At the ML-DFT (r2SCAN) level, the (10-2) surface of ZnCu2Al (P2_1) shows an electron work function of 4.6 eV.
At the ML-DFT (PBEsol) level, the (01-12) surface of CaMg2Zn2Cu11Pt8 (P-3m1) shows an electron work function of 4.5 eV.